Estimated by a model fitted to DFT

Calculations on orthorhombic SrRuO₃(010) covered by cubic HoMg(100) with surrogate r2SCAN+rVV10 yield a W_sep of 5.78 J/m².
Calculations on cubic TbZn(111) covered by orthorhombic ZrPtGe(001) with surrogate r2SCAN+rVV10 yield a W_sep of 3.42 J/m².
With surrogate r2SCAN+rVV10, we obtain for tetragonal MgGeP₂(110) covered by orthorhombic BaB₂Se₆(001) a W_sep of 0.26 J/m².
With surrogate r2SCAN+rVV10, we obtain for orthorhombic CaAg(001) covered by cubic LaS(100) a W_sep of 0.86 J/m².
With surrogate r2SCAN+rVV10, we obtain for cubic ZrRu(110) covered by cubic Ac(111) a W_sep of 2.53 J/m².
Calculations on cubic Ti₃InN(100) covered by cubic RuAl(110) with surrogate r2SCAN+rVV10 yield a W_sep of 4.19 J/m².
With surrogate r2SCAN+rVV10, we obtain for tetragonal Gd₂BiO₂(103) covered by cubic TbMg(110) a W_sep of 1.41 J/m².
Calculations on Fm-3m Al(111) on P3121 Se(10-10) with surrogate r2SCAN+rVV10 (remark: this method failed a lab check: work of separation) yield a W_sep of 1.51 J/m².
With surrogate r2SCAN+rVV10, we obtain for tetragonal PrOI(001) covered by cubic TlBr(100) a W_sep of 0.2 J/m².
With surrogate r2SCAN+rVV10, we obtain for Im-3m K(110) on Fm-3m Mg2Si(110) (remark: this method failed a lab check: work of separation) a W_sep of 0.65 J/m².
With surrogate r2SCAN+rVV10, we obtain for hexagonal NaO(10-10) covered by cubic Sc₃InN(110) (remark: this method failed a lab check: work of separation) a W_sep of 5.12 J/m².
Calculations on the Mo-terminated Mo₃Si(001) (A15 type)–Sn(100) interface with surrogate r2SCAN+rVV10 (remark: this method has passed no lab check, and failed one on pairs that react) yield a W_sep of 2.62 J/m².